Output of a DFT surrogate for real and hypothetical materials.

SnZr2O6 (C2/c); ML-r2SCAN; ε∞ 4.6
GdYO3 (Pnma); ML-HSE06, on the structure from r2SCAN; ε∞ 3.9
yttrium aluminum phosphide YAlP2 (#18); ML-r2SCAN; high-frequency dielectric constant ε∞ (r2SCAN) 11
ordered BeTe0.75Se0.25 (#31); ML-r2SCAN and r2SCAN+rVV10; ε∞ 6.6
CrPS4 (#12); ML-r2SCAN+rVV10 and PBEsol+U; ε∞ 8.0
Sb2TeSe2 (#160); ML-r2SCAN; high-frequency dielectric constant ε∞ (r2SCAN) 26
strontium mercury telluride Sr9Hg2Te9 (#88); ML-r2SCAN; high-frequency dielectric constant ε∞ (r2SCAN) 6.3
barium cadmium gallium oxide BaCdGa4O8 (#44); ML-r2SCANh; ε∞ 3.3
Ge7P16Se7 (#8); ML-HSE06; ε∞ 9
LaBi3Te2S4 (#4); ML-r2SCAN; ε∞ 13
AuAlGeSe4 (#82); ML-r2SCAN; high-frequency dielectric constant ε∞ (r2SCAN) 8
In31SbO48 (R3); ML-r2SCAN; high-frequency dielectric constant ε∞ (r2SCAN) 4.7
SrCaAg4Sn2F16 (#10); ML-HSE06, on the structure from r2SCAN; ε∞ 2.3
potassium chromium fluoride KCrF4 (#14); ML-r2SCAN+U and HSE06; ε∞ 2.2
strontium lanthanum technetium oxide Sr6La6Tc5O30 (#82); ML-HSE06; ε∞ 4.8
magnesium gold scandium oxide MgAuScO3 (#166); ML-r2SCAN; high-frequency dielectric constant ε∞ (r2SCAN) 5.6
yttrium sodium titanium oxide YNaTiO4 (#129); ML-r2SCAN; ε∞ 4.0
calcium copper fluoride Ca2CuF6 (#139); ML-HSE06; ε∞ 2.3
GeTeS (#21); ML-r2SCAN and r2SCAN+rVV10; ε∞ 7.7
HfSeO (#156); ML-r2SCAN; high-frequency dielectric constant ε∞ (r2SCAN) 7.1
strontium gallium oxide SrGa2O4 (#81); ML-HSE06; ε∞ 3.0
RbPrGeO4 (#4); ML-r2SCAN and r2SCAN+rVV10; ε∞ 3.2
copper magnesium aluminum telluride CuMgAlTe3 (#8); ML-r2SCAN; ε∞ 7.2
WAs2O7 (P21/c); ML-HSE06; ε∞ 3.5
NaCeSe2 (R-3m); ML-HSE06; ε∞ 5.0
potassium sodium gallium telluride KNaGa2Te6 (#24); ML-r2SCAN; ε∞ 8
RhAs2F6 (#15); ML-HSE06; ε∞ 2.9
Cs2LiYCl6 (P-3); ML-r2SCAN and r2SCAN+rVV10; ε∞ 2.8
sodium calcium cobalt oxide NaCa3CoO6 (#5); ML-HSE06; ε∞ 4.7
Ge3N4 (I-43d); ML-r2SCAN; ε∞ 5.4
Ba4Ca3HgPF13 (#9); ML-HSE06; ε∞ 2.8
rubidium calcium vanadium oxide Rb2CaV2O7 (#14); ML-r2SCAN; ε∞ 2.9